Machine-learning estimates for possibly hypothetical materials (not first-principles results):

Calculations on amorphous Al0.64B0.19Si0.17OxNy (N/(N+O) = 0.45) with ML-r2SCAN+rVV10 (remark: a learned potential made the glass) yield a tensile modulus of 171 GPa.
With ML-r2SCAN+rVV10, we obtain for amorphous Se49Te36In15 (remark: a learned potential made the glass) a tensile modulus of 21.9 GPa.
With ML-r2SCAN+rVV10, we obtain for amorphous Si0.62Ta0.38OxNy (N/(N+O) = 0.55) (remark: a learned potential made the glass) a tensile modulus of 145 GPa.
With ML-r2SCAN+rVV10, we obtain for amorphous Al45P30B17Si8 oxide (remark: a learned potential made the glass) a tensile modulus of 70 GPa.
With ML-r2SCAN+rVV10, we obtain for amorphous SiO2-Y2O3-Al2O3 (25.5 mol% Y2O3 and 8.7 mol% Al2O3, balance SiO2) (remark: a learned potential made the glass) a tensile modulus of 93 GPa.
With ML-r2SCAN+rVV10, we obtain for amorphous GeO2-Al2O3 (32.5 mol% Al2O3, balance GeO2) (remark: a learned potential made the glass) a tensile modulus of 99 GPa.
Calculations on amorphous GeO2/B2O3-doped ZnO (12.3 mol% GeO2 and 2.6 mol% B2O3) with ML-r2SCAN+rVV10 (remark: a learned potential made the glass) yield a tensile modulus of 85 GPa.
With ML-r2SCAN+rVV10, we obtain for amorphous La2O3-SiO2-WO3-Ga2O3 (29.9 mol% WO3, 25.9 mol% La2O3 and 10.2 mol% Ga2O3, balance SiO2) (remark: a learned potential made the glass) a tensile modulus of 63 GPa.
Calculations on amorphous Ga65Al35 oxide with ML-r2SCAN+rVV10 (remark: a learned potential made the glass) yield a tensile modulus of 129 GPa.
With ML-r2SCAN+rVV10, we obtain for amorphous Ga2O3-ZnO-GeO2 (31.6 mol% ZnO and 18 mol% GeO2, balance Ga2O3) (remark: a learned potential made the glass) a tensile modulus of 102 GPa.
Calculations on amorphous Al70Bi30 oxide with ML-r2SCAN+rVV10 (remark: a learned potential made the glass) yield a tensile modulus of 100 GPa.
Calculations on amorphous P2O5/Lu2O3-doped ZrO2 (11 mol% P2O5 and 5.2 mol% Lu2O3) with ML-r2SCAN+rVV10 (remark: a learned potential made the glass) yield a tensile modulus of 112 GPa.